Task: estimate the ML-DFT-r2SCAN result for Y6PdMg2 in No. 189.
Answer: elastic constant C33 67 GPa

Task: estimate the ML-r²SCAN+rVV10 result for YZn2SnSe6 in No. 6.
Answer: elastic constant C33 68 GPa

Q: What does ML-DFT-r2SCAN give for Ba8B32Ir21Ru7 in No. 194?
A: The elastic constant C33 is 318 GPa.

Task: estimate the ML-DFT-r2SCAN result for SrNb2AuSi in No. 107.
Answer: elastic constant C33 142 GPa